Surrogate-model predictions

* Ni3Si(111) (Pm-3m) covered by Ta2AlC(0001) (P63/mmc): ML-predicted r2SCAN+rVV10 ideal work of separation (W_sep) 5.38 J/m²
* GdNbO4(22-1) (C2/c) covered by Os(0001) (P63/mmc): ML-predicted r2SCAN+rVV10 (remark: this method failed a lab check: work of separation) ideal work of separation (W_sep) 1.71 J/m²
* Ti5Se4(100) (I4/m) covered by V8N(100) (P42/mnm): ML-predicted r2SCAN+rVV10 ideal work of separation (W_sep) 2.34 J/m²
* CaF2(111) (Fm-3m) covered by Ni(110) (Fm-3m): ML-predicted r2SCAN+rVV10 (remark: this method failed a lab check: work of separation) ideal work of separation (W_sep) 0.84 J/m²
* P42/mnm MgF2(100) on F-43m ScNiBi(110): ML-predicted r2SCAN+rVV10 ideal work of separation (W_sep) 0.51 J/m²
* NiAl(110) on ZnGa2O4(001): ML-predicted r2SCAN+rVV10 (remark: this method failed a lab check: a work of adhesion's change between two substrates) separation work 1.23 J/m²
* MnIr(110) (P4/mmm) covered by HoHg(100) (Pm-3m): ML-predicted r2SCAN+rVV10 ideal work of separation (W_sep) 3.53 J/m²
* V5Si3(110) (I4/mcm) covered by ThIr5(10-10) (P6/mmm): ML-predicted r2SCAN+rVV10 ideal work of separation (W_sep) 5.22 J/m²
* Fm-3m TaC(100) on Pm-3m ScPt(110): ML-predicted r2SCAN+rVV10 ideal work of separation (W_sep) 2.7 J/m²
* TcP3(100) (Pnma) covered by PtS(112) (P42/mmc): ML-predicted r2SCAN+rVV10 ideal work of separation (W_sep) 1.99 J/m²
* YH2(111) (Fm-3m) covered by BaAg2(112) (Imma): ML-predicted r2SCAN+rVV10 ideal work of separation (W_sep) 1.02 J/m²
* Re(10-10) (P63/mmc) covered by TiAl3(001) (I4/mmm): ML-predicted r2SCAN+rVV10 ideal work of separation (W_sep) 4.78 J/m²
* Nb(110) on VC(110): ML-predicted r2SCAN+rVV10 (remark: this method has passed no lab check, and failed one on pairs that react) separation work 5.35 J/m²
* PbCl2(001) (Pnma) covered by HgF2(111) (Fm-3m): ML-predicted r2SCAN+rVV10 ideal work of separation (W_sep) 0.47 J/m²
* Rb2S3(010) (Cmc21) covered by AlTi4N3(0001) (P63/mmc): ML-predicted r2SCAN+rVV10 (remark: this method failed a lab check: work of separation) ideal work of separation (W_sep) 3.48 J/m²
* LiO(0001) (P63/mmc) covered by Nb3B4(001) (Immm): ML-predicted r2SCAN+rVV10 (remark: this method failed a lab check: work of separation) ideal work of separation (W_sep) 6.42 J/m²
* P213 PtAl(110) on Pm-3m YPt3(100): ML-predicted r2SCAN+rVV10 ideal work of separation (W_sep) 3.98 J/m²
* Sr2NBr(0001) (R-3m) covered by PtAl(111) (P213): ML-predicted r2SCAN+rVV10 (remark: this method failed a lab check: work of separation) ideal work of separation (W_sep) 0.42 J/m²
* ThIr5(0001) (P6/mmm) covered by Ti(10-11) (P63/mmc): ML-predicted r2SCAN+rVV10 ideal work of separation (W_sep) 6.79 J/m²
* R-3m Y2C(10-14) on Pm-3m TbHg(100): ML-predicted r2SCAN+rVV10 ideal work of separation (W_sep) 2.4 J/m²
* CrO2(110) (P42/mnm) covered by CaAg(010) (Cmcm): ML-predicted r2SCAN+rVV10 ideal work of separation (W_sep) 2.97 J/m²
* GeSe(001) (Pnma) covered by ScPd3(110) (Pm-3m): ML-predicted r2SCAN+rVV10 (remark: this method failed a lab check: work of separation) ideal work of separation (W_sep) 2.42 J/m²
* C2/m As2Te3(100) on Fddd RuGa2(010): ML-predicted r2SCAN+rVV10 ideal work of separation (W_sep) 1.05 J/m²
* IrSb3(110) (Im-3) covered by Mg(0001) (P63/mmc): ML-predicted r2SCAN+rVV10 (remark: this method failed a lab check: work of separation) ideal work of separation (W_sep) 1.69 J/m²
* Pm-3m AuZn(110) on Pnma PdSi(101): ML-predicted r2SCAN+rVV10 ideal work of separation (W_sep) 2.33 J/m²
* InSb(111)A (F-43m) covered by Mg3Sb2(0001) (P-3m1): ML-predicted r2SCAN+rVV10 ideal work of separation (W_sep) 0.89 J/m²
* Cu(111) on B-terminated TiB2(0001): ML-predicted r2SCAN+rVV10 (remark: this method has passed no lab check, and failed one on pairs that react) separation work 4.1 J/m²
* Ir(001) on Ti-terminated Ti2SnC(0001): ML-predicted r2SCAN+rVV10 (remark: this method has passed no lab check, and failed one on pairs that react) separation work 6.81 J/m²
* Ti(0001) (P63/mmc) covered by LuPd(100) (Pm-3m): ML-predicted r2SCAN+rVV10 ideal work of separation (W_sep) 3.66 J/m²
* P4/mbm Nb3B2(100) on I41/amd ScVO4(100): ML-predicted r2SCAN+rVV10 (remark: this method failed a lab check: work of separation) ideal work of separation (W_sep) 2.53 J/m²
* RuB2(100) (Pmmn) covered by ZrPtGe(001) (Pnma): ML-predicted r2SCAN+rVV10 ideal work of separation (W_sep) 3.55 J/m²
* CuPd(110) on NiSi2(110): ML-predicted r2SCAN+rVV10 (remark: this method has passed no lab check, and failed one on pairs that react) separation work 3.66 J/m²